Task: estimate the ML-r2SCAN result for Cd4Te5As2Se2 [Fdd2].
Answer: mean electron effective mass 0.4 electron masses

Task: estimate the ML-r2SCAN result for Li3NbRuO6 [Pnnm].
Answer: mean electron effective mass 6 electron masses

Task: estimate the ML-r2SCAN+rVV10 result for C$_{24}$H$_{18}$CuN$_{8}$O$_{2}$ [P$\bar{1}$].
Answer: mean electron effective mass 22 electron masses

Task: estimate the ML-r2SCAN+rVV10 result for CaBa$_{2}$O$_{3}$ [P$\bar{1}$].
Answer: mean electron effective mass 0.7 electron masses

Task: estimate the ML-r2SCAN+rVV10 result for Na$_{8}$As$_{2}$Te [Immm].
Answer: mean electron effective mass 0.14 electron masses

Q: What does ML-r2SCAN give for Ag2AlAsS4 [P1]?
A: The mean electron effective mass is 0.9 electron masses.

Q: What does ML-r2SCAN give for PaYSr$_{2}$O$_{6}$ [P2$_{1}$/c]?
A: The mean electron effective mass is 33 electron masses.

Q: What does ML-r2SCAN+U give for Mo$_{2}$CuCr$_{4}$Gd$_{3}$O$_{20}$ [P$\bar{1}$]?
A: The mean electron effective mass is 10 electron masses.

Task: estimate the ML-r2SCAN+rVV10 result for C$_{9}$H$_{12}$N$_{2}$O [P2$_{1}$].
Answer: mean electron effective mass 5 electron masses

Task: estimate the ML-r2SCAN result for Rh$_{2}$Na$_{2}$Ge$_{2}$O$_{7}$ [P$\bar{1}$].
Answer: mean electron effective mass 1.1 electron masses

Q: What does ML-r2SCAN+U+rVV10 give for KSrInCl6 [P42/mmc]?
A: The mean electron effective mass is 0.7 electron masses.

Task: estimate the ML-r2SCAN+U result for CrTa$_{3}$P$_{6}$O$_{24}$ [R3].
Answer: mean electron effective mass 6 electron masses

Task: estimate the ML-r2SCAN+U result for Mo$_{2}$CrLiO$_{8}$ [C2/c].
Answer: mean electron effective mass 4 electron masses

Q: What does ML-r2SCAN give for Rb$_{2}$NaAsF$_{6}$ [Fm$\bar{3}$m]?
A: The mean electron effective mass is 1.9 electron masses.

Q: What does ML-r2SCAN give for SnFr$_{2}$O$_{3}$ [Cmcm]?
A: The mean electron effective mass is 0.3 electron masses.

Task: estimate the ML-r2SCAN+rVV10 result for Sn2GeS3 [Pmn21].
Answer: mean electron effective mass 0.3 electron masses